Surrogate-model predictions

boron(11$\bar{2}$0) [R$\bar{3}$m] with a Nb$_2$Se$_3$(10$\bar{1}$) [P2$_1$/m] overlayer
functional: estimated r2SCAN+rVV10
remark: this method failed a lab check: work of separation
ideal work of separation: 1.63 J/m²

hafnium oxide (100) [P4$_2$/nmc] with an indium phosphate (011) [Cmcm] overlayer
functional: estimated r2SCAN+rVV10
ideal work of separation: 1.56 J/m²

strontium(10$\bar{1}$0) [P6$_3$/mmc] with a platinum(111) [Fm$\bar{3}$m] overlayer
functional: estimated r2SCAN+rVV10
ideal work of separation: 3.27 J/m²

Fm-3m Cu(100) on P21/c La2SiO5(10-1)
functional: estimated r2SCAN+rVV10
remark: this method failed a lab check: work of separation
ideal work of separation: 0.95 J/m²

Pd$_5$B$_2$(100) [C2/c] with a calcium(110) [Fm$\bar{3}$m] overlayer
functional: estimated r2SCAN+rVV10
ideal work of separation: 2.64 J/m²

samarium(0001) [P6$_3$/mmc] with a tungsten(100) [Im$\bar{3}$m] overlayer
functional: estimated r2SCAN+rVV10
ideal work of separation: 3.82 J/m²

Pnma HfSi(210) on Pnna GeAsSe(001)
functional: estimated r2SCAN+rVV10
remark: this method failed a lab check: work of separation
ideal work of separation: 0.94 J/m²

Ir$_4$Si$_5$(001) [P2$_1$/m] with a cobalt(10$\bar{1}$0) [P6$_3$/mmc] overlayer
functional: estimated r2SCAN+rVV10
ideal work of separation: 3.99 J/m²